Surrogate-model predictions

Calculations on Im-3m Li (111) on a P6/mmm TaB2 (10-11) substrate with surrogate r2SCAN+rVV10 yield a work of separation (WoS) of 2.24 J/m2.

Calculations on Fm-3m Al (110) on a P3_221 SiO2 (10-11) substrate with surrogate r2SCAN+rVV10 (remark: this method failed a lab check: work of separation) yield a work of separation (WoS) of 2.15 J/m2.